Approximate values: calculated results with some random noise added.

The entry for Rh(001) bonded to ZrO$_{2}$($\bar{1}$11) (baddeleyite structure) (remark: this method failed a lab check: a work of adhesion's change between two substrates) records the approximate r2SCAN+rVV10 ideal work of separation (W$_{sep}$) as about 1.84 J/m².
If you need the ideal work of separation (W$_{sep}$) for Tl(0001) bonded to LaGaO$_{3}$(100) (orthorhombic perovskite structure) (remark: this method failed a lab check: a work of adhesion's change between two substrates), approximate r2SCAN+rVV10 gives 0.45 J/m².
For YNi$_{2}$(110) (Fd$\bar{3}$m) on top of K$_{3}$AuO(110) (Pm$\bar{3}$m) (remark: this method failed a lab check: work of separation), the approximate r2SCAN+rVV10 separation work is about 1.40 J/m².
Method: approximate r2SCAN+rVV10; property: ideal work of separation (W$_{sep}$); structure: Nb(110) bonded to BaO-terminated BaZrO$_{3}$(001) (cubic perovskite structure) (remark: this method failed a lab check: a work of adhesion's change between two substrates); value: about 0.86 J/m².
[approximate r2SCAN+rVV10] The separation work for YMg(100) (Pm$\bar{3}$m) on top of ZnGa$_{2}$O$_{4}$(100) (Fd$\bar{3}$m) (remark: this method failed a lab check: work of separation) is 4.15 J/m².
The predicted separation work for Pnma YScO3(110) on P63/mmc BaNiO3(10-10), using approximate r2SCAN+rVV10, is 0.77 J/m².
Modelling Co(0001) bonded to TiO$_{2}$(110) (brookite structure) (remark: this method failed a lab check: a work of adhesion's change between two substrates) with approximate r2SCAN+rVV10, one finds that the ideal work of separation (W$_{sep}$) is about 1.35 J/m².
What does approximate r2SCAN+rVV10 give for the separation work of ZnGa$_{2}$Te$_{4}$(100) (I$\bar{4}$) on top of Ba$_{2}$In$_{2}$O$_{5}$(100) (Ima2)? 1.2 J/m².
Entry for Si(110) (Fd$\bar{3}$m) on top of HoNiSb(110) (F$\bar{4}$3m): approximate r2SCAN+rVV10 separation work = 2.06 J/m².
